Li3GdAt6 in C2; ML-DFT (r2SCAN); static εr 11.6
Mn2SbAsH8 in P-1; ML-r²SCAN+U, with HSE06's ε∞; static εr 10.2
Zn2AgGaTe4 in R3; ML-r²SCAN and r²SCAN+rVV10; static εr 11.2
Sc3AlTe6 in Cmc21; ML-r²SCAN and r²SCAN+rVV10; static εr 19.4
BiMgSe2I in C2/m; ML-r²SCAN+rVV10 and PBEsol+U; static εr 27.2
InWCl6 in C2/c; ML-r²SCAN+U+rVV10 and HSE06; static εr 6.40
NaCr3Te3 in P6_3/m; ML-r²SCAN and r²SCAN+rVV10; static εr 15.0
CuC2O4·2H2O in C2/c; ML-r²SCAN+U+rVV10 and HSE06; static εr 4.82
CsMnSn3O8 in Fmmm; ML-r²SCAN+U and HSE06; static εr 10.1
ZnGe(PO4)2 in C2/m; ML-hybrid DFT (HSE06); static εr 11.4
SrCaSn2O6 in Pmn21; ML-DFT (r2SCAN); static εr 15.9
USnO4 in I4_1/amd; ML-r²SCAN+U and HSE06; static εr 39.1